Rough figures, taken from calculations and perturbed at random.

For Ge in place of Ga at the interface of InAs on GaSb(001) (1.33×10¹⁴ per cm²), the approximate DFT-r2SCAN segregation energy from bulk GaSb is about -0.05 eV.
Next is the interface of In<sub>0.0625</sub>Al<sub>0.9375</sub>As<sub>0.1875</sub>Sb<sub>0.8125</sub> with Al<sub>0.1875</sub>Ga<sub>0.8125</sub>As<sub>0.9375</sub>Sb<sub>0.0625</sub>, pseudomorphic on InP(001), where approximate HSE06 + SOC puts the valence band offset E<sub>v</sub>(In<sub>0.0625</sub>Al<sub>0.9375</sub>As<sub>0.1875</sub>Sb<sub>0.8125</sub>) − E<sub>v</sub>(Al<sub>0.1875</sub>Ga<sub>0.8125</sub>As<sub>0.9375</sub>Sb<sub>0.0625</sub>) at 0.07 eV.
Q: What is the approximate DFT-HSE06 migration energy barrier along the [0 0 1] direction for Be<sub>i</sub> diffusion in α-quartz silica (q=+2)? A: about 0.89 eV.
What does approximate r²SCAN+rVV10 with HSE06 band edges give for the valence band offset E<sub>v</sub>(GeSb<sub>2</sub>Te<sub>4</sub>) − E<sub>v</sub>(HfS<sub>2</sub>) of a film of rhombohedral GeSb<sub>2</sub>Te<sub>4</sub>(0001) on trigonal HfS<sub>2</sub>(0001)? about 1.89 eV.
